Estimated by a model fitted to DFT

| Crystal | Method | Remark | Interfacial work of separation [J m-2] |
|---|---|---|---|
| hexagonal WC (10-10) covered by tetragonal MoO2 (101) | ML-predicted r2SCAN+rVV10 | - | 2.39 |
| face-centered cubic Ac (110) covered by face-centered cubic Rh (111) | ML-predicted r2SCAN+rVV10 | - | 3.49 |
| hexagonal TaB2 (0001) covered by hexagonal LaGa2 (10-11) | ML-predicted r2SCAN+rVV10 | - | 3.11 |
| P42/mnm GeO2(110) on P-4m2 InGaSb2(112) [zincblende (110)] | ML-predicted r2SCAN+rVV10 | - | 0.94 |
| orthorhombic Cu2GeTe3 (121) covered by hexagonal YB2 (10-10) | ML-predicted r2SCAN+rVV10 | - | 2.45 |
| tetragonal Pt2Si (100) covered by face-centered cubic Pt (111) | ML-predicted r2SCAN+rVV10 | - | 3.56 |
| cubic NaF (100) covered by monoclinic ScTaO4 (11-1) | ML-predicted r2SCAN+rVV10 | - | 0.48 |
| In (101)/polar orthorhombic hafnia-structured HfO2 (210) interface | ML-predicted r2SCAN+rVV10 | this method failed a lab check: a work of adhesion's change between two substrates | 0.78 |
| face-centered cubic Rh (100) covered by CaF2-type NiSi2 (110) | ML-predicted r2SCAN+rVV10 | - | 4.68 |
| tetragonal ZnGeP2 (110) covered by cubic NaCl (100) | ML-predicted r2SCAN+rVV10 | - | 0.28 |
| cubic Ta3Al2C (110) covered by cubic Nb3Al2C (110) | ML-predicted r2SCAN+rVV10 | - | 6.02 |
| loellingite FeAs2 (010) covered by hexagonal Si3N4 (10-10) | ML-predicted r2SCAN+rVV10 | - | 1.2 |
| full-Heusler Co2FeAl (110) covered by cubic Co2MnSi (110) | ML-predicted r2SCAN+rVV10 | - | 5.58 |
| Cr (110)/Al-terminated LiAlO2 (101) interface | ML-predicted r2SCAN+rVV10 | this method failed a lab check: a work of adhesion's change between two substrates | 1.91 |
| tetragonal BiOI (001) covered by orthorhombic BaZnF4 (010) | ML-predicted r2SCAN+rVV10 | - | 0.18 |
| orthorhombic BaCO3 (001) covered by cubic FeCo (110) | ML-predicted r2SCAN+rVV10 | this method failed a lab check: work of separation | 0.4 |